Task: estimate the ML-r2SCAN+rVV10 with HSE06 band edges result for Fm-3m ZrC(100) on Fm-3m LaP(100) (remark: this method failed a lab check).
Answer: electron barrier -0.29 eV

Q: What does ML-HSE06 give for monoclinic CaInO3 (space group P21/c)?
A: The estimated band gap is 3.71 eV.

Task: estimate the ML-r2SCAN+rVV10 result for the interface between Os(0001) and LaAlO3(10−14) (remark: this method failed a lab check).
Answer: work of separation 1.43 J/m²

Q: What does ML-r2SCAN+U give for Sr4SmScMo2O12 (space group P21)?
A: The bulk modulus is 150 GPa.

Q: What does ML-HSE06 give for tetragonal CeNpN2Te (space group I4mm)?
A: The estimated band gap is 1.09 eV.

Task: estimate the ML-DD-RSH-CAM result for an As dopant on a Si site in orthorhombic inverse perovskite Ca3SiO (space group Pnma) (remark: further charges may be stable).
Answer: transition level above valence band (+1/0) 0.61 eV

Task: estimate the ML model of a dielectric-dependent hybrid + spin-orbit coupling result for the junction between β-Al0.25Ga1.75O3 and β-Al1.25In0.25Ga0.5O3 on β-Al0.5In0.25Ga1.25O3(010) (remark: this method failed a lab check).
Answer: electron barrier from the first layer into the second 0.50 eV

Q: What does ML-r2SCAN give for a dilute S solute in hexagonal Pt (space group P63/mmc)?
A: The heat of solution from its element is 1.49 eV.